Surrogate-model predictions

We ran ML-predicted r2SCAN+rVV10 on C(0001) [P6_3/mmc] on MgAu(100) [Pm-3m] and found that its work of separation W_sep is 0.81 J/m2. We ran ML-predicted r2SCAN+rVV10 on Ce(001) on top of TaN-terminated tungsten carbide-structured TaN(10−11) (remark: this method has passed no lab check, and failed one on pairs that react) and found that its work of separation W_sep is 3.44 J/m2. When C(0001) [P6_3/mmc] on ScNi2(100) [Fd-3m] is calculated with ML-predicted r2SCAN+rVV10, the work of separation W_sep is 1.13 J/m2. When Nb3B2(100) [P4/mbm] on IrO2(110) [P4_2/mnm] is calculated with ML-predicted r2SCAN+rVV10, the work of separation W_sep is 5.19 J/m2. We ran ML-predicted r2SCAN+rVV10 on SrAgP(0001) [P6_3/mmc] on C(111) [Fd-3m] and found that its work of separation W_sep is 2.42 J/m2. When Mn2Au(001) [I4/mmm] on CdAs2(110) [I4_122] is calculated with ML-predicted r2SCAN+rVV10 (remark: this method failed a lab check: work of separation), the work of separation W_sep is 2.23 J/m2. When Pt(110) [Fm-3m] on SrZnF4(101) [I4_1/a] is calculated with ML-predicted r2SCAN+rVV10 (remark: this method failed a lab check: work of separation), the work of separation W_sep is 0.9 J/m2. We ran ML-predicted r2SCAN+rVV10 on PtF4(110) [Fdd2] on PdF4(110) [Fdd2] and found that its work of separation W_sep is 1.61 J/m2. When Co2MnSi(111) [Fm-3m] on MoSe2(0001) [P6_3/mmc] is calculated with ML-predicted r2SCAN+rVV10 (remark: this method failed a lab check: work of separation), the work of separation W_sep is 1.27 J/m2. We ran ML-predicted r2SCAN+rVV10 on NiSb(10-11) [P6_3/mmc] on CuGaO2(01-12) [R-3m] (remark: this method failed a lab check: work of separation) and found that its work of separation W_sep is 1.18 J/m2. We ran ML-predicted r2SCAN+rVV10 on Cu3Au(110) [Pm-3m] on NiS(11-20) [R3m] and found that its work of separation W_sep is 1.86 J/m2. When TeO2(110) [P4_12_12] on K2Se3(110) [Cmc2_1] is calculated with ML-predicted r2SCAN+rVV10, the work of separation W_sep is 0.81 J/m2. When Zr(0001) on top of NbSi2(11−21) is calculated with ML-predicted r2SCAN+rVV10 (remark: this method has passed no lab check, and failed one on pairs that react), the work of separation W_sep is 4.22 J/m2. When Nb3S4(10-10) [P6_3/m] on TaC(100) [Fm-3m] is calculated with ML-predicted r2SCAN+rVV10, the work of separation W_sep is 1.81 J/m2. When YIr2(111) [Fd-3m] on ZrS2(0001) [P-3m1] is calculated with ML-predicted r2SCAN+rVV10 (remark: this method failed a lab check: work of separation), the work of separation W_sep is 2.03 J/m2. We ran ML-predicted r2SCAN+rVV10 on Ir3Si(101) [I4/mcm] on Ti2AlC(0001) [P6_3/mmc] and found that its work of separation W_sep is 6.28 J/m2. We ran ML-predicted r2SCAN+rVV10 on InP(110) [F-43m] on Cu2CdSiTe4(110) [I-42m] and found that its work of separation W_sep is 0.81 J/m2. We ran ML-predicted r2SCAN+rVV10 on R-3m KPrO2(10-14) on P-3m1 ZrS2(0001) and found that its work of separation W_sep is 0.67 J/m2. We ran ML-predicted r2SCAN+rVV10 on Cu2SnTe3(101) [Imm2] on Cu3PSe4(010) [Pmn2_1] (remark: this method failed a lab check: work of separation) and found that its work of separation W_sep is 0.59 J/m2. We ran ML-predicted r2SCAN+rVV10 on TiSi2(010) [Fddd] on Ni2B(211) [I4/mcm] and found that its work of separation W_sep is 3.6 J/m2. When AlAs(110) [F-43m] on Cu2CdSnS4(001) [I-42m] is calculated with ML-predicted r2SCAN+rVV10, the work of separation W_sep is 0.51 J/m2. When Nb3Ge(100) [Pm-3n] on HfO2(10-1) [P2_1/c] is calculated with ML-predicted r2SCAN+rVV10 (remark: this method failed a lab check: work of separation), the work of separation W_sep is 2.55 J/m2. When NbIr(110) [P4/mmm] on GeTe(110) [Fm-3m] is calculated with ML-predicted r2SCAN+rVV10 (remark: this method failed a lab check: work of separation), the work of separation W_sep is 2.76 J/m2. When GeO2(110) [P4_2/mnm] on Rb2Te(110) [Fm-3m] is calculated with ML-predicted r2SCAN+rVV10, the work of separation W_sep is 0.69 J/m2.